According to ML-r2SCAN meta-GGA, MgPd6Ce (P4/mmm) has an interband ε2 (2 eV) of 24.

At the ML-r2SCAN meta-GGA level, La2MgRh3Bi4 (P42/mcm) shows an interband ε2 (2 eV) of 16.

At the ML-r2SCAN+rVV10 level, Ni3Ba3As2 (No. 63) shows an interband ε2 (2 eV) of 12.

According to ML-r2SCAN+U, RuNiMg2O6 (No. 225) has an interband ε2 (2 eV) of 7.